Machine-learning estimates, not calculations

cubic PtSn$_{2}$ (110) on a fergusonite GdNbO$_{4}$ (110) substrate by ML-predicted r2SCAN+rVV10 (remark: this method failed a lab check: work of separation) => work of separation (WoS) 0.55 J/m2